TaCoAu2 [Cmcm], (001) surface; ML-r2SCAN; E_surf: 1.38 J/m²
Ge3W [P4/nmm], (104) surface; ML-r2SCAN; E_surf: 1.25 J/m²
GeTa2O7 [Pnna], (010) surface; ML-r2SCAN; E_surf: 0.96 J/m²
K2NaP [R3m], (11-20) surface; ML-r2SCAN; E_surf: 0.29 J/m²
ordered Rb2Te0.8Se0.2 [I4/m], (231) surface; ML-r2SCAN; E_surf: 0.20 J/m²
In2Ga3O6N [R3m], (11-20) surface; ML-r2SCAN; E_surf: 1.40 J/m²
TlAg2PdBr8 [P2/m], (101) surface; ML-r2SCAN+rVV10; E_surf: 0.23 J/m²
Sc6Pd8Fe8Si7 [Fm-3m], (111) surface; ML-r2SCAN; E_surf: 1.72 J/m²
KLiMgSiTe4 [I-4], (211) surface; ML-r2SCAN+rVV10; E_surf: 0.42 J/m²
Nb3Ru8Sn [P4/mmm], (111) surface; ML-r2SCAN; E_surf: 2.48 J/m²
YSi2 [P6222], (21-31) surface; ML-r2SCAN; E_surf: 0.89 J/m²
Ca8CuAu2 [Cm], (001) surface; ML-r2SCAN; E_surf: 0.51 J/m²